Machine-learning estimates, not calculations

1. cubic CeO2, P_O–Ni_i: surrogate HSE06 binding energy of the complex (P_O′ + Ni_i^{•} -> (P_O-Ni_i)^{×}, energy released on pairing) 0.9 eV
2. wurtzite OZn (space group No. 186), Ge_Zn–Zn_i: ML-HSE06 binding energy of the complex (neutral pair from neutral constituents, energy released on pairing) 1.02 eV
3. 2H-WS2 (space group P63/mmc), Sc on W's site next to a vacancy of W: ML-estimated HSE06 binding energy of the complex (Sc_W′′ + V_W′ -> (Sc_W-V_W)′′′, energy released on pairing) 0.29 eV
4. cubic O3Y2 (space group No. 206), Zn_Y–Zr_Y: ML-HSE06 (remark: shallow levels aren't counted) E(0/−2) - E_VBM 5.12 eV
5. tetragonal O2Zr, Zr-vacancy-assisted migration of Zr-site In, q = -5: ML-predicted HSE06 migration barrier 2.73 eV
6. 4H-CSi, F_C–Ga_C: surrogate HSE06 (remark: shallow levels aren't counted) E(+2/+1) - E_VBM 1.31 eV
7. wurtzite AlN (space group No. 186), B_Al–Se_N: ML-estimated HSE06 binding energy of the complex (B_Al^{×} + Se_N^{×} -> (B_Al-Se_N)^{×}, energy released on pairing) 1.35 eV
8. diamond cubic Si (space group Fd-3m), P on Si's site next to interstitial Co: ML-estimated HSE06 binding energy of the complex (P_Si^{•} + Co_i^{×} -> (P_Si-Co_i)^{•}, energy released on pairing) -0.05 eV